Estimated by a model fitted to DFT

When Ti on B's site next to interstitial H in c-BN is calculated with ML-estimated HSE06 (remark: shallow levels aren't counted), the transition level above valence band (+1/0) is 2.74 eV.